In place of calculations or measurements, all entries below give a machine-learned model's estimate of what the named method would yield. Some random noise has been added.

System: As substituting for Si at the interface of SrSi on SiGe(110) (remark: an idealized interface); functional: surrogate r2SCAN; bulk-to-interface segregation energy: -1.58 eV.
Applied to substitutional Cr on the Ge site in the first coordination shell of one B atom in an interstitial position in SiGe (F-43m), surrogate HSE06 gives the neutral-state binding energy as about 2.57 eV.
The surrogate HSE06 prediction for the binding energy (drop in energy from two distant neutral defects to one neutral pair) of a complex of a single B interstitial and one Mo atom in an interstitial position at nearest-neighbour separation in Al2O3 (C2/m) is 3.4 eV.
If surrogate r2SCAN is used for an interstitial B atom sitting between the Pd2Ga film and the Si(110) surface (remark: an idealized interface), the resulting interfacial segregation energy (energy at the preferred interface site, taking the semiconductor interior as zero) is about -2.45 eV.
In surrogate r2SCAN+rVV10, the relaxed adhesion energy (work per area to split the interface, minimized over which surface keeps the impurity) associated with Ti(0001)/Ti-ended Ti5Si3(10-11) (Mn5Si3 structure) with 9.8e14 B atoms per square centimetre between film and substrate (remark: this method has passed no lab check, and failed one on pairs that react) is 4.23 J/m2.
When the Pd/Ge(001) interface with the Sn_Ge substitutional defect (remark: an idealized interface) is treated with surrogate r2SCAN, the segregation energy (dopant energy at the best interface site minus that inside the semiconductor) is -1.1 eV.
Checked the surrogate r2SCAN separation energy per unit area (after relaxation, impurity kept on the side that minimizes the energy) for Sr(001) deposited over 2.50 ML of O on ZrC(001) (rock salt structure) (remark: not checked against measurements) and got 1.31 J/m².
Question: For Sr-ended cubic perovskite-type SrVO3(001) covered first with 12.3 S atoms per square nanometre and then with In(101) (remark: this method has passed no lab check, and failed one on pairs that react), what is the relaxed interfacial work of separation in surrogate r2SCAN+rVV10? Answer: about 0.97 J/m².
The association energy (energy released on pairing, with all species neutral) for a pair of adjacent defects in monolayer MoSe2 comprising one Zr atom adsorbed on the sheet and Ca substituting for Mo, according to surrogate HSE06, is 4.1 eV.
The surrogate r2SCAN value of the best-site segregation energy for a single C atom replacing Ge at the interface of Ge(001) with an overlayer of amorphous Lu0.8Nb0.2O1.7 (remark: an idealized interface; a learned potential made the glass) is -0.6 eV.
For an overlayer of NiAl(110) on fluorite-type ThO2(111) with 1.3e15 atoms/cm² of S at the buried interface (remark: not checked against measurements), surrogate r2SCAN gives the relaxed separation work (lower of the values for leaving the impurity on the film or on the substrate) as 0.06 J/m².
For the pair binding strength (energy by which the neutral pair lies below its separate neutral constituents) for rock-salt MgO with the Ag_Mg substitutional defect sitting right next to the Cl-on-O substitution, the surrogate HSE06 value is about 5.7 eV.
Within surrogate r2SCAN, the segregation energy per dopant atom for Mg on the Si sublattice at the interface of CaSi on Si(110) (remark: an idealized interface) comes to -2.0 eV.
The short answer is that the surrogate r2SCAN solute segregation energy (energy with the dopant at its preferred interface site less that with it in the semiconductor) for interstitial Mo sitting between the TiSi film and the SiGe(001) surface (remark: an idealized interface) is about -1.9 eV.
For Au at an interstitial site at the buried interface of CaAl2-covered Si(001) (remark: an idealized interface), the segregation energy at the surrogate r2SCAN level of theory is about -2.94 eV.
Q: What is the surrogate HSE06 neutral binding energy (referenced to the two isolated neutral defects, positive if pairing is favoured) for the nearest-neighbour pair of Be substituting for Si and the Au interstitial in SiGe? A: 1.30 eV.
